Estimates from a network trained on simulations for possibly hypothetical materials.

amorphous Si-B-W-O (cation ratio Si:B:W = 79:16:5) | ML-r²SCAN+rVV10 (remark: a learned potential made the glass) | energy of formation ΔEf: -2.87 eV per atom
Fe-B-In glass (39 at.% B and 20 at.% In, balance Fe) | ML-r²SCAN (remark: a learned potential made the glass) | energy of formation ΔEf: 0.18 eV per atom
amorphous Se-Ge-Te-Al (29 at.% Ge, 26 at.% Te and 13 at.% Al, balance Se) | ML-r²SCAN+rVV10 (remark: a learned potential made the glass) | energy of formation ΔEf: -0.25 eV per atom
amorphous Ge-Te-Se (41 at.% Te and 16 at.% Se, balance Ge) | ML-r²SCAN+rVV10 (remark: a learned potential made the glass) | energy of formation ΔEf: 0.00 eV per atom
amorphous La-S-Ge (31 at.% S and 28 at.% Ge, balance La) | ML-r²SCAN+rVV10 (remark: a learned potential made the glass) | energy of formation ΔEf: -1.45 eV per atom
amorphous indium zinc gallium tin oxide (In0.72Zn0.17Ga0.06Sn0.05O1.44) | ML-r²SCAN+rVV10 (remark: a learned potential made the glass) | energy of formation ΔEf: -1.75 eV per atom
amorphous In38Hf29Al26Ge7 oxide | ML-r²SCAN+rVV10 (remark: a learned potential made the glass) | energy of formation ΔEf: -2.73 eV per atom
Ti-Co-Ni glass (42 at.% Co and 6 at.% Ni, balance Ti) | ML-r²SCAN (remark: a learned potential made the glass) | energy of formation ΔEf: -0.15 eV per atom
amorphous silicon strontium aluminum oxide (Si0.54Sr0.37Al0.09O1.585) | ML-r²SCAN+rVV10 (remark: a learned potential made the glass) | energy of formation ΔEf: -3.18 eV per atom
Cu-Ti-Nb glass (14 at.% Ti and 12 at.% Nb, balance Cu) | ML-r²SCAN (remark: a learned potential made the glass) | energy of formation ΔEf: 0.06 eV per atom
amorphous lanthanum zirconium titanium oxide (La0.55Zr0.27Ti0.18O1.725) | ML-r²SCAN+rVV10 (remark: a learned potential made the glass) | energy of formation ΔEf: -3.69 eV per atom
Fe-B-Hf-W glass (23 at.% B, 14 at.% Hf and 10 at.% W, balance Fe) | ML-r²SCAN (remark: a learned potential made the glass) | energy of formation ΔEf: 0.00 eV per atom
amorphous B34Hf33Sc33 oxide | ML-r²SCAN+rVV10 (remark: a learned potential made the glass) | energy of formation ΔEf: -3.40 eV per atom
amorphous Ta-Hf-Ti-O (cation ratio Ta:Hf:Ti = 80:13:7) | ML-r²SCAN+rVV10 (remark: a learned potential made the glass) | energy of formation ΔEf: -3.13 eV per atom
amorphous In30Ag24Te37Se9 | ML-r²SCAN+rVV10 (remark: a learned potential made the glass) | energy of formation ΔEf: -0.24 eV per atom
amorphous In71Zn19Hf10 oxide | ML-r²SCAN+rVV10 (remark: a learned potential made the glass) | energy of formation ΔEf: -1.98 eV per atom
amorphous Fe-Si-P (32 at.% Si and 10 at.% P, balance Fe) | ML-r²SCAN (remark: a learned potential made the glass) | energy of formation ΔEf: -0.10 eV per atom
Ni-Fe-P glass (10 at.% Fe and 7 at.% P, balance Ni) | ML-r²SCAN (remark: a learned potential made the glass) | energy of formation ΔEf: -0.01 eV per atom
amorphous C:H (48 at.% H, density 2.604 g/cm³) | ML-r²SCAN+rVV10 (remark: a learned potential made the glass) | energy of formation ΔEf: 0.24 eV per atom
amorphous aluminum zirconium hafnium oxide (Al0.4Zr0.4Hf0.2O1.8) | ML-r²SCAN+rVV10 (remark: a learned potential made the glass) | energy of formation ΔEf: -3.52 eV per atom
amorphous Si26.7Ba17.1O27.5N28.7 | ML-r²SCAN+rVV10 (remark: a learned potential made the glass) | energy of formation ΔEf: -2.13 eV per atom
amorphous aluminum hafnium titanium oxide (Al0.72Hf0.22Ti0.06O1.64) | ML-r²SCAN+rVV10 (remark: a learned potential made the glass) | energy of formation ΔEf: -3.35 eV per atom
amorphous Te-Ti-Sn (30 at.% Ti and 3 at.% Sn, balance Te) | ML-r²SCAN+rVV10 (remark: a learned potential made the glass) | energy of formation ΔEf: -0.39 eV per atom
La0.72Sn0.26Al0.02O1.25N0.26 glass | ML-r²SCAN+rVV10 (remark: a learned potential made the glass) | energy of formation ΔEf: -2.83 eV per atom
amorphous Zn-Ga-W-O (cation ratio Zn:Ga:W = 80:16:4) | ML-r²SCAN+rVV10 (remark: a learned potential made the glass) | energy of formation ΔEf: -1.69 eV per atom
amorphous Al58Fe23Si19 oxynitride with 41% N | ML-r²SCAN+rVV10 (remark: a learned potential made the glass) | energy of formation ΔEf: -2.14 eV per atom
amorphous Ge-Sb-Ga (43 at.% Sb and 7 at.% Ga, balance Ge) | ML-r²SCAN+rVV10 (remark: a learned potential made the glass) | energy of formation ΔEf: 0.14 eV per atom
amorphous Co65Ta20Y15 | ML-r²SCAN (remark: a learned potential made the glass) | energy of formation ΔEf: 0.06 eV per atom
amorphous Se-In-Sn (32 at.% In and 7 at.% Sn, balance Se) | ML-r²SCAN+rVV10 (remark: a learned potential made the glass) | energy of formation ΔEf: -0.52 eV per atom
amorphous SiC0.95N0.55 (density 2.903 g/cm³) | ML-r²SCAN+rVV10 (remark: a learned potential made the glass) | energy of formation ΔEf: -0.15 eV per atom
amorphous (Hf0.67Zr0.17Sn0.13Si0.03)O2 | ML-r²SCAN+rVV10 (remark: a learned potential made the glass) | energy of formation ΔEf: -3.43 eV per atom
Cu-Co-Nb glass (22 at.% Co and 15 at.% Nb, balance Cu) | ML-r²SCAN (remark: a learned potential made the glass) | energy of formation ΔEf: 0.14 eV per atom